We used a machine-learned model to estimate what the named method would give for every value below; these are not calculations or measurements. Some random noise has been added.

The surrogate HSE06 value of the pair binding energy (positive if bound) for neutral defects for the La(B)–Cr(i) complex in c-boron nitride is 1.1 eV.
The surrogate HSE06 functional places the binding energy (positive if they attract) (between neutral defects) for a F–Br defect pair (F_{i}–Br_{O}) in m-HfO2 at 3.9 eV.
For reference, the surrogate HSE06 association energy for neutral pair from neutral constituents (isolated defects minus complex) for the Ru$_{\mathrm{i}}$–Cr$_{\mathrm{i}}$ complex in rhombohedral AlLaO$_3$ is 1.2 eV.
Result for Na on Zn's site next to interstitial F in ZnTe (F-43m), surrogate HSE06 level, binding energy (positive if they attract) (between neutral defects): 0.86 eV.
Property: association energy (energy released on pairing) for neutral pair from neutral constituents; system: In on B's site next to In on B's site in cubic BAs (F-43m); surrogate HSE06 value: 0.4 eV.
Surrogate HSE06 predicts the complex binding energy (positive = bound) for neutral pair from neutral constituents for indium replacing tin paired with silver replacing tin in α-SnO (P4/nmm, tetragonal) to be 0.5 eV.
Within surrogate HSE06, the pair binding energy (neutral charge states, negative if unbound) for Bi on the Mo sublattice paired with an added Cr atom on top of the layer at nearest-neighbour distance in ML MoSe2 comes to 2.6 eV.
Modelling Cl at an interstitial site complexed with B at an interstitial site in cassiterite (SnO2) with surrogate HSE06, one finds that the E_bind (positive means attraction) for neutral defects is about 2.8 eV.
In surrogate HSE06, the pair binding energy for neutral pair from neutral constituents (positive if bound) associated with Hf on Ga's site next to interstitial H in InGaZnO4 (P2/m, an ordered alloy) is about 0.4 eV.
The surrogate HSE06 value of the binding energy Eb (neutral pair from neutral constituents, energy cost of separating the pair) for a Ga–Bi defect pair (GaC–BiC) in carbon (Fd-3m, No. 227) is about 3.15 eV.
For the binding energy (positive if they attract) (between neutral defects) for a vacancy–Cl defect pair (Va_Ge–Cl_i) in rutile GeO2, the surrogate HSE06 value is 7.51 eV.
The surrogate HSE06 value of the pairing energy (energy cost of separating the pair) for neutral defects for interstitial Cu next to interstitial Fe in α-Al2O3 (R-3c) is -0.2 eV.
We report the surrogate HSE06 binding energy (positive if they attract) (between neutral defects) for a nearest-neighbor Sb_O–Br_O pair in cassiterite (stannic oxide) as 0.83 eV.
Here the binding energy (positive if they attract) (between neutral defects) for a manganese interstitial neighboring a platinum interstitial in β-Si3N4 is given by surrogate HSE06 as 1.5 eV.
